Properties predicted by machine learning for real and hypothetical materials (not calculations):

Calculations on PbZnMnF$_6$ (#163) with ML-r2SCAN+U yield a Young's modulus of 60 GPa.
With ML-r²SCAN, we obtain for WMnGeSb (#11) a states at Fermi level of 0.386 per eV per atom.
Calculations on Mg on Cu's site in Cu2BeSnSe4 (I-4) (in the growth that favours it most) with ML-r2SCAN with HSE06 band edges (remark: further charges may be stable) yield a formation energy with Fermi level at valence band top (charge 0) of 1.13 eV.
With ML-r2SCAN+rVV10, we obtain for Rb2HgHfTe4 (I-42m) a predicted least direct gap with spin-orbit coupling of 1.62 eV.
With ML-r2SCAN+SOC, we obtain for RhSi$_3$P$_2$ (#1) a conduction spin splitting of 0.9 meV.
With ML-r²SCAN, we obtain for Au$_2$AlGa$_6$ (#12) a states at Fermi level of 0.287 per eV per atom.
With ML-r²SCAN, we obtain for Hf3TaFe4 (P4/mmm) a mean sound speed of 2.79 km/s.
Calculations on Sc$_{10}$Ta$_4$O$_{25}$ (#6) with ML-r²SCAN yield a predicted least direct gap of 3.62 eV.
Calculations on In5As3S3 (Pmm2) with ML-r2SCAN+rVV10 yield a cohesive energy of 3.35 eV/atom.
With ML-r²SCAN, we obtain for V3PtN (Pm-3m) a size of the spin polarisation at Fermi level of 0.0 %.
With ML-r²SCAN, we obtain for HoMgAuZn (#216) an interband ε2 (5 eV) of 6.23.
With ML-r2SCAN+rVV10, we obtain for NaYPo$_2$ (#194) a distance to the next valence band of 0.001 eV.